Values estimated by a neural network for possibly hypothetical materials (not simulated directly):

With ML-r²SCAN+rVV10 with HSE06 band edges, we obtain for tetragonal CuGaSe2(110) with a hexagonal BN(0001) overlayer a valence band lineup (film measured from the substrate) of -1.24 eV. With ML-DD-r²SCANH with spin-orbit coupling, we obtain for Al2CO in P63mc a predicted E_g of 3.45 eV.